an ML model of a learned potential gives amorphous S18Se82 a dens. of 3.7 g cm⁻³. an ML model of a learned potential gives amorphous Si64La31Ti5 oxide a dens. of 3.6 g cm⁻³. an ML model of a learned potential predicts that glassy Si₀.₈₃Sc₀.₁₇O₁.₉₁₅ has a dens. of 2.4 g cm⁻³. an ML model of a learned potential gives amorphous Si43La32Sc16Sr9 oxide a dens. of 4.2 g cm⁻³. an ML model of a learned potential predicts that glassy ScSiAlOxNy (Sc:Si:Al = 50:40:10, O:N = 60:40) has a dens. of 3.4 g cm⁻³. an ML model of a learned potential gives amorphous Ga25Te30Se45 a dens. of 4.9 g cm⁻³. an ML model of a learned potential gives amorphous As56Ga9Te35 a dens. of 5.1 g cm⁻³. an ML model of a learned potential gives glassy Si₀.₄₄Ti₀.₃₆Y₀.₂O₁.₉ a dens. of 3.5 g cm⁻³.